Values estimated by a neural network

We ran ML-r2SCAN+rVV10 on C₉H₂₀Br₂N₂O₅Pt (#2) and found that its effective mass of electrons is 6.5 m0.
We ran ML-r2SCAN on Ga and Ti on each other's sites in Ti5Ga4 (P41212) (charge: 0) and found that its total energy change on exchanging the positions of two nearby atoms is 1.78 eV.
We ran ML-r2SCAN+rVV10 on Fe (110)/FeSi-type CoSi (001) (remark: this method failed a lab check) and found that its separation work is 4.13 J m-2.
We ran ML-r2SCAN+rVV10 on single-layer WSSe (Se side down) in contact with Al (110) and found that its unrelaxed interfacial cleavage energy is 0.48 J m-2.
When SrMg₂Sb₂ (101̄1) (P3̄m1) deposited on BaF₂ (110) (Fm3̄m) is calculated with ML-r2SCAN+rVV10 with HSE06 band edges, the valence band offset of SrMg₂Sb₂ with respect to BaF₂ is 6.42 eV.
When Si₃Ge₃H₇O (#2) is calculated with ML-r2SCAN+rVV10, the shear modulus of elasticity is 7.6 GPa.
We ran an ML model of a dielectric-dependent hybrid + spin-orbit coupling on the PbZrO₃/AgNbO₃ heterojunction, strained to BaSnO₃ (001) (remark: this method failed a lab check) and found that its valence band offset of PbZrO₃ with respect to AgNbO₃ is 0.06 eV.
We ran ML-r2SCAN+rVV10 on Rb₂PuO₂Br₄ (#12) (remark: without LO-TO splitting) and found that its highest Γ-point phonon frequency is 970 cm^-1.